Values estimated by a neural network for real and hypothetical materials (not first-principles results):

1. Cs2Rb4Y3Br18F3 [P-1, No. 2]: ML-r2SCAN+SOC valence-band spin-splitting coefficient α 0.0000 eV Å
2. Sr8Y6OF32 [R-3]: ML-r2SCAN shifted to the HSE06 gap+SOC refractive index perpendicular to the c axis at 589 nm 1.55
3. PtIn6Ge2O9 [Fm-3m, No. 225]: ML-r2SCAN+rVV10 mass density 7.64 g/cc
4. Sr2La3CuSi2MoO13 [P-42_1m, No. 113]: ML-r2SCAN and HSE06 highest thickness-shear piezoelectric coupling K² 1.0 %
5. Zr3Zn3In3NiIr2 [P-62m, No. 189]: ML-r²SCAN imaginary part of the dielectric constant due to interband transitions at 1 eV 29.0
6. Ca6Mg5Ag [Cmmm, No. 65]: ML-r²SCAN bulk modulus 27 GPa
7. LiCuO2 [C2/c, No. 15]: ML-r2SCAN+U shifted to the HSE06 gap predicted onset energy in excess of the band gap E_g 0.453 eV
8. ordered Ba1.5Sr0.5MgGe2O7 [Cm, No. 8], at 300 K: ML-r²SCAN phonon thermal conductivity 1.99 W m⁻¹ K⁻¹
9. EuMg3Se2Br4 [P-1, No. 2]: ML-r2SCAN+rVV10 effective hole mass for density of states calculations 21.9 m0
10. CsLi4NbO5 [P-1, No. 2], B_{O}: ML-DD-RSH-CAM (remark: further charges may be stable) charge-state transition level (-/0) under the CBM 2.63 eV
11. Cu2BePbS4 [P-1, No. 2]: ML-r2SCAN shifted to the HSE06 gap index of refraction along c at a wavelength of 589 nm 3.35
12. Ag5Zn2In5(SO4)12 [P2/m, No. 10]: ML-HSE06 bandgap calculated with spin–orbit coupling (SOC) 4.06 eV